Estimated by a model fitted to DFT

At the ML-HSE06 level, O on C's site next to interstitial Fe in C in Fd-3m shows an association energy for n-type limit, E_F = E_c (positive if bound) of 4.39 eV. According to ML-predicted HSE06, K on Ga's site next to Zn on Ga's site in zinc-blende GaAs in F-43m has an association energy for K_{Ga}⁻² + Zn_{Ga}⁻¹ → (K_{Ga}-Zn_{Ga})⁻³ (positive if bound) of -0.52 eV. According to surrogate HSE06, a defect pair of B at the Si position and Ga at the O position in α-quartz silica in #154 has an association energy for E_F = E_v + E_g/2 (positive if bound) of 2.73 eV. At the ML-estimated HSE06 level, a defect pair of Mo at the Ga position and Sc at the Ga position in wurtzite gallium nitride in #186 shows an association energy for Mo_{Ga}⁰ + Sc_{Ga}⁰ → (Mo_{Ga}-Sc_{Ga})⁰ (positive if bound) of 0.15 eV. At the ML-estimated HSE06 level, a defect pair of B at the Si position and interstitial Be in 4H-silicon carbide shows an association energy for neutral defects (positive if bound) of 3.38 eV. At the ML-predicted HSE06 level, a defect pair of Sn at the Hf position and Zr at the Hf position in polar orthorhombic hafnium oxide in #29 shows an association energy for Sn_{Hf}⁰ + Zr_{Hf}⁰ → (Sn_{Hf}-Zr_{Hf})⁰ (positive if bound) of 0 eV. According to ML-HSE06, a defect pair of P at the O position and interstitial Na in α-quartz germanium dioxide has an association energy for P_{O}⁺¹ + Na_{i}⁺¹ → (P_{O}-Na_{i})⁺² (positive if bound) of -0.27 eV. At the ML-estimated HSE06 level, C on Si's site next to Te on N's site in beta-Si3N4 in P63/m shows an association energy for E_F = E_v + E_g/2 (positive if bound) of 1.99 eV. At the ML-predicted HSE06 level, As on N's site next to a vacancy of Al in wurtzite AlN in P63mc shows an association energy for As_{N}⁰ + V_{Al}⁻³ → (As_{N}-V_{Al})⁻³ (positive if bound) of 1.55 eV. At the ML-estimated HSE06 level, a defect pair of Mo at the Zr position and interstitial Cu in monoclinic zirconia in #14 shows an association energy for Mo_{Zr}⁺² + Cu_{i}⁺² → (Mo_{Zr}-Cu_{i})⁺⁴ (positive if bound) of -0.59 eV. According to surrogate HSE06, a defect pair of Li at the Al position and S at the O position in alpha-alumina in #167 has an association energy for Li_{Al}⁺¹ + S_{O}⁺⁴ → (Li_{Al}-S_{O})⁺⁵ (positive if bound) of 5.04 eV. At the ML-predicted HSE06 level, a defect pair of a substitutional Sn dopant and a substitutional Zn dopant in diamond-cubic germanium in #227 shows an association energy for Sn_{Ge}⁰ + Zn_{Ge}⁻² + h⁺ → (Sn_{Ge}-Zn_{Ge})⁻¹ (positive if bound) of 0.1 eV. According to ML-estimated HSE06, a defect pair of Ge at the Mo position and W at the Mo position in 2H-molybdenum disulfide has an association energy for n-type limit, E_F = E_c (positive if bound) of -0.18 eV. According to ML-predicted HSE06, a defect pair of a substitutional Ag dopant and a substitutional Te dopant in diamond cubic silicon in #227 has an association energy for Ag_{Si}⁻¹ + Te_{Si}⁺¹ → (Ag_{Si}-Te_{Si})⁰ (positive if bound) of 2.06 eV. At the ML-HSE06 level, a defect pair of F at the Te position and Mn at the Cd position in sphalerite-type cadmium telluride shows an association energy for p-type limit, E_F = E_v (positive if bound) of 0.07 eV. According to surrogate HSE06, Cl on O's site next to W on Ga's site in beta-Ga2O3 in C2/m has an association energy for Cl_{O}⁺¹ + W_{Ga}⁺² → (Cl_{O}-W_{Ga})⁺³ (positive if bound) of -1.04 eV.